Properties predicted by machine learning for known or invented materials.

ML-r2SCAN+rVV10 run on glassy As0.4Te0.15Se0.45 (remark: a learned potential made the glass) finished: Young's modulus of elasticity = 16.0 GPa
ML-HSE06 + spin-orbit coupling run on In0.375Al0.375Ga0.25As0.8125P0.1875/AlxGa1−xSb (x = 0.4375) heterostructure (substrate: GaAs0.1875Sb0.8125(110)) (remark: this method failed a lab check) finished: VBM of In0.375Al0.375Ga0.25As0.8125P0.1875 relative to Al0.4375Ga0.5625Sb = -0.67 eV
ML-r2SCAN+rVV10 with HSE06 band edges run on niobium trisulphide (P2_1/c), S-site N (remark: further charges may be stable) finished: trap level E_t − E_v (-/0) = 0.92 eV
an ML model of the study of adsorption in HSE06+D4 (starting from r2SCAN's structures) run on (150) MoPt2-type WPt2 surface finished: ΔE_ads of O (HSE06-D4) = -0.92 eV
ML-r²SCAN run on Cr5O12 (R-3), neutral vacant O site, O-rich finished: E_f = 2.55 eV
ML-r²SCAN run on Ba2La6Cu3TiO16 (Cmmm) finished: electron effective mass = 3.6 m_e
ML-r2SCAN+U run on Ba2Co2B2P4O16(OH)2·4H2O (P-1) finished: formation energy from the elements = -2.11 eV/atom
ML-r²SCAN run on zinc orthogermanate (Pnma) finished: direction-averaged phonon thermal conductivity of the isotopically pure crystal at room temperature from the Boltzmann transport equation with r2SCAN = 10.9 W/m·K
ML-r²SCAN run on CaPd2Ag3 (P6/mmm) finished: formation energy from the elements = -0.30 eV/atom
ML-PBEsol + spin-orbit coupling run on Au3Se4 (R-3m) finished: electron-phonon resistivity at 300 K = 35.9 μΩ·cm
ML-r2SCAN+rVV10 run on RbN2 (C2/m) finished: electron effective mass = 1.45 m_e
ML-r2SCAN with hybrid band edges run on film of a-Si0.8Be0.2O1.8 on GaN (remark: a learned potential made the glass; this method failed a lab check) finished: CBM of Si0.8Be0.2O1.8 relative to GaN = 4.10 eV
ML-r2SCAN+rVV10 with HSE06 band edges run on bismuth sulphide (Pnma), Bi-site C (remark: further charges may be stable) finished: trap level E_t − E_v (-/0) = 0.89 eV
ML-r²SCAN run on CeOsPN (R3m) finished: formation energy from the elements = -1.06 eV/atom
ML-r2SCAN+rVV10 run on glassy Ga0.82In0.18Ox (remark: a learned potential made the glass) finished: density (d) = 5.59 g/cc
ML-r²SCAN run on Zn13GaFe2W (P2_1/m) finished: Drude plasma frequency = 2.93 eV
ML-r²SCAN run on (241) CaRb2Cl4 surface (Cmmm), from the bulk band edges finished: ionisation energy = 6.72 eV
ML-r²SCAN run on CdSe(0001) with a Cr3Ge overlayer finished: interfacial energy = 1.38 J/m2
ML-r²SCAN run on FeCr3N8 (P-6m2) finished: average linear thermal expansivity at room temperature = 5.4 ppm/°C
ML-r2SCAN with HSE06 band edges run on Si(110) with a Zr2Pd overlayer, with interfacial H (remark: this method failed a lab check) finished: electron barrier height = 0.33 eV
ML-r²SCAN run on (10-1) Zn2MgSi2O7 surface (C2/c), from the bulk band edges finished: ionisation energy = 7.83 eV
ML-r2SCAN with HSE06 band edges run on BAs(001) with an Y5Si3 overlayer (remark: this method failed a lab check) finished: electron barrier height = 1.03 eV
ML-r2SCAN+rVV10 run on Au(001)/orthorhombic perovskite-type CaSnO3(001) interface (remark: this method failed a lab check) finished: interface separation energy = 1.02 J/m2
ML-r²SCAN run on Pb in the Ag matrix (T = 600 K) finished: intergranular segregation free energy = -0.30 eV